Ni2AsO3(PO4) [Cm, No. 8] / ML-r2SCAN+U / maximum phonon gap 189 cm^-1
WCl [I4_1md, No. 109] / ML-r2SCAN / maximum phonon gap 26 cm^-1